Machine-learning estimates, not calculations

1. GaP, Co_i diffusion, q=+3: surrogate r2SCAN meta-GGA migration barrier 1.09 eV
2. Y3Al5O12 (No. 230), vacancy-assisted diffusion of substitutional gallium on oxygen sites, garnet, q=+1: ML-estimated HSE06 hybrid DFT migration barrier 2.69 eV
3. TaC (No. 225), vacancy-assisted diffusion of substitutional iodine on tantalum sites, rock-salt: estimated r2SCAN meta-GGA migration barrier 4.52 eV
4. ZrO2 (P42/nmc), Re migration by the vacancy mechanism, tetragonal, on Zr's site, paired with a vacancy of Zr, charge -1: estimated r2SCAN meta-GGA migration barrier 3.45 eV
5. ZnSe, C_i diffusion, q=+2: ML-predicted r2SCAN meta-GGA migration barrier 0.88 eV
6. LiTaO3 (R3c), Sn migration by the interstitial mechanism, rhombohedral, charge +4: estimated r2SCAN meta-GGA migration barrier 3.21 eV
7. GaAs, Mn_i diffusion, q=+3: estimated r2SCAN meta-GGA migration barrier 0.96 eV
8. HfSiO4 (No. 141), C_i diffusion, zircon-type, q=+2: ML-r2SCAN meta-GGA migration barrier 1.66 eV
9. Ge, P_i diffusion, q=+1: surrogate r2SCAN meta-GGA migration barrier 0.56 eV
10. Cu2O (Pn-3m), In migration by the interstitial mechanism, cuprite, charge +3: ML-estimated HSE06 hybrid DFT migration barrier 0.64 eV
11. ZnTe, N_i diffusion, q=-2: ML-predicted HSE06 hybrid DFT migration barrier 1.19 eV
12. CoSi2 (Fm-3m), Ga migration by the vacancy mechanism, fluorite-type, on Si's site, paired with a vacancy of Si: ML-predicted r2SCAN meta-GGA migration barrier 1.94 eV
13. GeO2 (No. 136), vacancy-assisted diffusion of substitutional beryllium on germanium sites, rutile, q=-6: ML-r2SCAN meta-GGA migration barrier 2.27 eV
14. HfO2 (No. 29), C_i diffusion, polar orthorhombic, q=+2: ML-estimated HSE06 hybrid DFT migration barrier 1.15 eV
15. TiC (No. 225), vacancy-assisted diffusion of substitutional tin on titanium sites, rock-salt: ML-predicted r2SCAN meta-GGA migration barrier 5.31 eV
16. Ga2O3 (No. 12), W_i diffusion, β-phase, q=+1: ML-predicted r2SCAN meta-GGA migration barrier 0.94 eV
17. HfZrO4 (No. 7), Ar_i diffusion, ordered ferroelectric, q=0: ML-predicted r2SCAN meta-GGA migration barrier 1.49 eV
18. SiC (F-43m), Nb migration by the interstitial mechanism, 3C, charge +2: ML-r2SCAN meta-GGA migration barrier 2.09 eV
19. BAs (No. 216), Hf_i diffusion, zinc-blende, q=+2: ML-predicted HSE06 hybrid DFT migration barrier 2.44 eV
20. CaF2 (Fm-3m), Si migration by the interstitial mechanism, fluorite-type, charge +4: ML-HSE06 hybrid DFT migration barrier 2.41 eV
21. AlN, Pt_i diffusion, q=+2: ML-predicted r2SCAN meta-GGA migration barrier 1.65 eV
22. WS2 (No. 194), Ta_i diffusion, bulk 2H, q=0: ML-estimated HSE06 hybrid DFT migration barrier 1.42 eV
23. C (Fd-3m), Al migration by the interstitial mechanism, diamond-cubic, charge 0: estimated r2SCAN meta-GGA migration barrier 1.84 eV
24. Co (No. 194), vacancy-assisted diffusion of substitutional nickel on cobalt sites, hcp: surrogate r2SCAN meta-GGA migration barrier 0.82 eV